Estimates, from a fitted model

ML-estimated electrical resistivity [μΩ cm]
EuSiAu, 131
Rh2.01Pb0.99, 91
BaFe2In9, 135
BaGa9Rh2, 33.3
NiIr2, 11.1
Sn2InSe, 46.7
CeNi2B2N, 41.9
CoSi6, 61
In8Rh2S, 138
Se2Sb5, 100
WPtGe, 259
Mg2Rh5CuB2, 18.3
KHf2S, 59
LiBa, 56
K2LiTi, 30.4
Co4Mo, 54
GdMg3B (#221), 57
InCu, 9.7
Mn4N3, 119
YNi2Ga2C, 47.6
Nd2Ga3Ir, 107
Dy3Ga9Ru, 44.5
Ba3Na5O, 38.6
Pr0.04Ce0.96AgAl3, 35.2
AlLuPt, 44.6
Mn2CSe, 253
Fe3RhO, 83
ScNi2Zn2O, 37.7
TaSe4, 123
HfCu3, 21.1
Ti2Se2P, 131
Ir2Pb8Se, 130